A machine-learned model estimated all of the following values to approximate the stated functional; they are not calculations or measurements. Some random noise has been added.

According to ML-estimated HSE06, the pair binding energy (neutral charge states, negative if unbound) for 1L-WSe<sub>2</sub> containing a single Ni adatom and one Na atom adsorbed on the sheet as nearest neighbours equals 1.2 eV.
ML-estimated r2SCAN+rVV10 | an overlayer of Bi(0001) on Ta<sub>2</sub>Si(101) with F at a coverage of 1.29 ML at the buried interface (remark: this method has passed no lab check, and failed one on pairs that react) | work of separation (relaxed separated slabs minus the joined interface, per unit area, with the impurity on its preferred side) | 0.1 J/m2
For lithium at an interstitial site paired with titanium at an interstitial site in diamond (carbon), the ML-estimated HSE06 binding energy (positive if they attract) (between neutral defects) is 3.4 eV.
According to ML-estimated HSE06, the complex binding energy (neutral defects, isolated defects minus complex) for the Cl-C pair (ClSe–CSe) in 2H-tungsten diselenide (#194) equals 1.07 eV.
Turning to F_Ge-N_Si in zinc-blende Si0.5Ge0.5 (#216, ordered alloy), the ML-estimated HSE06 pair binding energy (energy cost of separating the pair) for neutral pair from neutral constituents amounts to 2.17 eV.
Applied to a Pt–W defect pair (Pt_Si–W_i) in zincblende SiGe (alloy with ordered site occupancy), ML-estimated HSE06 gives the binding energy Eb (energy released on pairing) for neutral defects as 1.4 eV.
In this work, the association energy for neutral pair from neutral constituents (positive means attraction) for an interstitial boron atom adjacent to nitrogen at the oxygen position (B<sub>i</sub>–N<sub>O</sub>) in cubic scandia at the ML-estimated HSE06 level is 5.07 eV.
For the stepwise interstitial binding energy for the defect in germanium made by adding interstitial Li to a complex of one vacancy and one Si on adjoining lattice sites (remark: all defects neutral), the ML-estimated HSE06 value is 1.80 eV.
The predicted neutral-interstitial binding energy for a vacancy decorated with one C on adjacent substitutional sites in diamond-cubic Ge (Fd-3m) after capturing Zr at an interstitial site, using ML-estimated HSE06, is 4.3 eV.
For the relaxed separation work for PdCoO<sub>2</sub>(01-12) covered first with a sheet density of 8.1e14 F atoms per cm² and then with Ag(001) (remark: not checked against measurements), the ML-estimated r2SCAN value is 1.1 J/m2.
The short answer is that the ML-estimated r2SCAN+rVV10 work of separation after relaxation for a layer of Co(0001) on a substrate of rutile-type TiO<sub>2</sub>(101) with 0.20 ML of F sandwiched between them (remark: this method failed a lab check: a work of adhesion's change between two substrates) is 1.3 J/m2.
Checked the ML-estimated r2SCAN interface segregation energy for the Ba/Si(001) interface with the Fe interstitial (remark: an idealized interface) and got -1.7 eV.
Here the bulk-to-interface segregation energy for an interface between IrO<sub>2</sub> and SiGe(001) containing Zn substituting for Si (remark: an idealized interface) is given by ML-estimated r2SCAN as -1.3 eV.
ML-estimated HSE06 puts the pairing energy for neutral pair from neutral constituents (energy cost of separating the pair) for a pair made of sulfur at an interstitial site and a silver dopant on a calcium site (S_i–Ag_Ca) in cubic CaF2 at about 2.95 eV.
